Machine-learning estimates, not calculations

When interstitial lutetium (Lu<sub>i</sub>) diffusion in α-quartz O<sub>2</sub>Si (P3<sub>2</sub>21) (1+ charge state) is calculated with ML-predicted HSE06, the migration barrier is 0.67 eV.
When a defect pair of an interstitial vanadium atom and a boron atom occupying a carbon lattice site in 4H-CSi (P6<sub>3</sub>mc) is calculated with estimated HSE06, the binding energy (positive if they attract) (B_C(-1) + vanadium_i(+2) → B_C–vanadium_i(+1)) is 1.79 eV.
We ran ML-HSE06 on a defect pair of a tellurium atom occupying an oxygen lattice site and a scandium atom occupying a zirconium lattice site (Te<sub>O</sub>–Sc<sub>Zr</sub>) in monoclinic O<sub>2</sub>Zr and found that its binding energy (positive if they attract) (between neutral defects) is 1.93 eV.
We ran ML-estimated HSE06 on a defect pair of an iron atom occupying a zirconium lattice site and a copper atom occupying a zirconium lattice site (Fe<sub>Zr</sub>–Cu<sub>Zr</sub>) in ordered Hf<sub>0.5</sub>Zr<sub>0.5</sub>O<sub>2</sub> (Pc) (alloy with ordered site occupancy) (remark: shallow levels aren't counted) and found that its transition level above valence band (0/-1) is 1.04 eV.
We ran ML-HSE06 on a defect pair of an aluminum monovacancy and a potassium atom occupying an aluminum lattice site (V<sub>Al</sub>–K<sub>Al</sub>) in wurtzite AlN (P6<sub>3</sub>mc) and found that its binding energy (positive if they attract) (K_Al(0) + v_Al(+1) → K_Al–v_Al(+1)) is 3.2 eV.
When interstitial titanium (Ti<sub>i</sub>) diffusion in diamond-cubic C (Fd-3m) (2+ charge state) is calculated with estimated r2SCAN, the migration barrier is 2.11 eV.
We ran ML-HSE06 on C on O's site next to Fe on Hf's site in monoclinic HfO2 (P21/c) and found that its binding energy (positive if they attract) (C_O(+3) + Fe_Hf(-1) → C_O–Fe_Hf(+2)) is 2.84 eV.
When a defect pair of an interstitial chromium atom and a chlorine atom occupying a sulfur lattice site (Cr<sub>i</sub>–Cl<sub>S</sub>) in molybdenite (MoS<sub>2</sub>) (P6<sub>3</sub>/mmc) is calculated with estimated HSE06, the binding energy (positive if they attract) (between neutral defects) is 0.53 eV.
When a defect pair of an aluminum monovacancy and a beryllium atom occupying an aluminum lattice site (V<sub>Al</sub>–Be<sub>Al</sub>) in alpha-Al<sub>2</sub>O<sub>3</sub> is calculated with estimated HSE06 (remark: shallow levels aren't counted), the transition level above valence band (+3/+2) is 0.02 eV.
We ran ML-HSE06 on a defect pair of an interstitial sodium atom and a titanium atom occupying a gallium lattice site (Na<sub>i</sub>–Ti<sub>Ga</sub>) in wurtzite GaN and found that its binding energy (positive if they attract) (between neutral defects) is 0.17 eV.
When a defect pair of an yttrium atom occupying a zirconium lattice site and a silver atom occupying a zirconium lattice site (Y<sub>Zr</sub>–Ag<sub>Zr</sub>) in O<sub>4</sub>SiZr (I4<sub>1</sub>/amd) is calculated with ML-predicted HSE06, the binding energy (positive if they attract) (Fermi level at mid-gap) is -0.79 eV.
When Al on La's site next to Sn on La's site in hexagonal La2O3 (P-3m1) is calculated with surrogate HSE06 (remark: shallow levels aren't counted), the transition level above valence band (+2/+1) is 0.6 eV.
When interstitial vanadium diffusion in diamond-cubic Si (Fd-3m) (1+ charge state) is calculated with ML-r2SCAN, the migration barrier is 1.26 eV.
When a defect pair of an interstitial fluorine atom and a fluorine atom occupying an oxygen lattice site (F<sub>i</sub>–F<sub>O</sub>) in β-Ga<sub>2</sub>O<sub>3</sub> is calculated with ML-predicted HSE06 (remark: shallow levels aren't counted), the transition level above valence band (+2/+1) is 0.26 eV.
When interstitial tungsten (W<sub>i</sub>) diffusion in tetragonal O<sub>3</sub>SrTi (I4/mcm) (4+ charge state) is calculated with ML-estimated r2SCAN, the migration barrier is 2.53 eV.
We ran surrogate HSE06 on a defect pair of an interstitial potassium atom and a scandium atom occupying a zinc lattice site (K<sub>i</sub>–Sc<sub>Zn</sub>) in sphalerite (SZn) and found that its binding energy (positive if they attract) (between neutral defects) is 1.12 eV.
When a defect pair of a fluorine atom occupying a phosphorus lattice site and a carbon atom occupying a gallium lattice site (F<sub>P</sub>–C<sub>Ga</sub>) in zinc-blende GaP (F-43m) is calculated with ML-estimated HSE06 (remark: shallow levels aren't counted), the transition level above valence band (+1/0) is 1.29 eV.
When a defect pair of a germanium monovacancy and a sodium atom occupying a germanium lattice site (V<sub>Ge</sub>–Na<sub>Ge</sub>) in hexagonal GeO<sub>2</sub> is calculated with ML-predicted HSE06, the binding energy (positive if they attract) (Na_Ge(0) + v_Ge(0) → Na_Ge–v_Ge(0)) is 3.62 eV.
When a defect pair of an interstitial hydrogen atom and a rhenium atom occupying a silicon lattice site (H<sub>i</sub>–Re<sub>Si</sub>) in beta-N<sub>4</sub>Si<sub>3</sub> is calculated with estimated HSE06, the binding energy (positive if they attract) (Re_Si(+2) + H_i(+1) → Re_Si–H_i(+3)) is -1.44 eV.
We ran ML-HSE06 on a defect pair of an interstitial hydrogen atom and an antimony atom occupying a boron lattice site (H<sub>i</sub>–Sb<sub>B</sub>) in h-BN (remark: shallow levels aren't counted) and found that its transition level above valence band (0/-1) is 4.22 eV.